Machine-learning estimates, not calculations

| Crystal | Theory | Remark | Result |
|---|---|---|---|
| film of Pb(001) on NaCl(110) | ML-predicted r2SCAN+rVV10 | this method failed a lab check: a work of adhesion's change between two substrates | interface separation energy 0.28 J/m2 |
| monoclinic BiVO4(010) with a hexagonal Nb2AlC(0001) overlayer | ML-predicted r2SCAN+rVV10 | this method failed a lab check: work of separation | work of separation per unit area 3.44 J/m2 |
| face-centered cubic Au(110) with a cubic LaPd3(110) overlayer | ML-predicted r2SCAN+rVV10 | - | work of separation per unit area 3.33 J/m2 |
| monoclinic Ta6S(001) with a tetragonal Mo5Si3(101) overlayer | ML-predicted r2SCAN+rVV10 | - | work of separation per unit area 5.36 J/m2 |
| P63/mmc WSe2(0001) on P-3m1 TiS2(0001) | ML-predicted r2SCAN+rVV10 | - | work of separation per unit area 0.39 J/m2 |
| body-centered cubic Ta(110) with a cubic SrHg(110) overlayer | ML-predicted r2SCAN+rVV10 | - | work of separation per unit area 2.06 J/m2 |
| cubic SrTl(110) with a 3C-Ag(100) overlayer | ML-predicted r2SCAN+rVV10 | - | work of separation per unit area 1.71 J/m2 |
| Pnnm RuAs2(010) on Pbcm TlF(100) | ML-predicted r2SCAN+rVV10 | - | work of separation per unit area 0.36 J/m2 |
| cubic YN(100) with a cubic HoTe(100) overlayer | ML-predicted r2SCAN+rVV10 | this method failed a lab check: work of separation | work of separation per unit area 0.78 J/m2 |
| cubic CsBr(110) with a rhombohedral RbLuO2(0001) overlayer | ML-predicted r2SCAN+rVV10 | - | work of separation per unit area 0.24 J/m2 |
| orthorhombic WTe2(001) with a hexagonal LaGa2(10-12) overlayer | ML-predicted r2SCAN+rVV10 | - | work of separation per unit area 0.96 J/m2 |
| tetragonal CuGaSe2(110) with a rutile-type IrO2(100) overlayer | ML-predicted r2SCAN+rVV10 | this method failed a lab check: work of separation | work of separation per unit area 1.36 J/m2 |
| film of Rh(001) on brookite-type TiO2(110) | ML-predicted r2SCAN+rVV10 | this method failed a lab check: a work of adhesion's change between two substrates | interface separation energy 1.59 J/m2 |
| cubic LiCl(100) with a tetragonal K2PtCl4(201) overlayer | ML-predicted r2SCAN+rVV10 | - | work of separation per unit area 0.24 J/m2 |
| cubic CoSi2(111) with a hexagonal Pm(0001) overlayer | ML-predicted r2SCAN+rVV10 | - | work of separation per unit area 4.05 J/m2 |
| rhombohedral RbHoS2(11-20) with a face-centered cubic Pd(100) overlayer | ML-predicted r2SCAN+rVV10 | this method failed a lab check: work of separation | work of separation per unit area 1.64 J/m2 |
| Im-3m Fe(100) on P63/mmc Pt2Si3(10-10) | ML-predicted r2SCAN+rVV10 | - | work of separation per unit area 3.9 J/m2 |
| Pm-3m ScPt(110) on Fm-3m Al(100) | ML-predicted r2SCAN+rVV10 | - | work of separation per unit area 2.89 J/m2 |
| hexagonal Tb(0001) with a tetragonal Ta2Si(112) overlayer | ML-predicted r2SCAN+rVV10 | - | work of separation per unit area 3.48 J/m2 |
| cubic TiPtGe(110) with a tetragonal SrHCl(001) overlayer | ML-predicted r2SCAN+rVV10 | - | work of separation per unit area 0.72 J/m2 |
| R-3m Ti8C5(01-12) on I-4 ZnGa2Te4(001) | ML-predicted r2SCAN+rVV10 | this method failed a lab check: work of separation | work of separation per unit area 1.95 J/m2 |
| hexagonal LiPd(0001) with a tetragonal MnGa(001) overlayer | ML-predicted r2SCAN+rVV10 | - | work of separation per unit area 3.53 J/m2 |
| Fd-3m YPt2(110) on Cmcm Pd3Te2(010) | ML-predicted r2SCAN+rVV10 | - | work of separation per unit area 2.86 J/m2 |
| tetragonal AgAlS2(101) with an orthorhombic Cr3C2(100) overlayer | ML-predicted r2SCAN+rVV10 | this method failed a lab check: work of separation | work of separation per unit area 2.25 J/m2 |